Machine-learning estimates, not calculations

Compound, Functional, Remark, Interfacial cleavage energy [J/m^2]
TiAl(101) on NbO(110) (niobium monoxide structure), ML-estimated r²SCAN+rVV10, "this method has passed no lab check, and failed one on pairs that react", 3.2